Estimates for ideal, clean interfaces

compound; method; remark; work of separation [J/m^2]
I4/mmm ZrAl₃ (001) covered by I4₁/amd WB (112); surrogate r²SCAN+rVV10; -; 3.6
Fd3̄m Ti₂C (100) covered by Cmcm CrB (010); surrogate r²SCAN+rVV10; -; 4.1
I4/mcm W2B(211) on Cmcm YGe3(001); surrogate r²SCAN+rVV10; -; 3.3
Pm3̄m TmTl (111) covered by Pm3̄m NdCd (110); surrogate r²SCAN+rVV10; -; 1.8
Pmc2₁ InGaN₂ (010) [wurtzite (10-10)] covered by P4/mmm NbIr (100); surrogate r²SCAN+rVV10; this method failed a lab check: work of separation; 3.1
P6₃/mmc Pt₂B (0001) covered by Pm3̄m TiRu (111); surrogate r²SCAN+rVV10; -; 4.1
Pm-3m HoHg(111) on P42/mnm CrO2(101); surrogate r²SCAN+rVV10; -; 4.3
P6₃/mmc NiAs (101̄1) covered by Fm3̄m Ac (111); surrogate r²SCAN+rVV10; -; 2.8
F4̄3m Li₂AgSb (100) covered by P6₃/mmc AuSn (101̄1); surrogate r²SCAN+rVV10; this method failed a lab check: work of separation; 1.3
Fm3̄m Ir (110) covered by P6₃/mmc CrSb (101̄0); surrogate r²SCAN+rVV10; -; 3.7
Fm-3m LuS(100) on Fm-3m NaBr(100); surrogate r²SCAN+rVV10; this method failed a lab check: work of separation; 0.3
Pbcn Mo₂C (010) covered by Pm3̄m CoGa (110); surrogate r²SCAN+rVV10; -; 3.8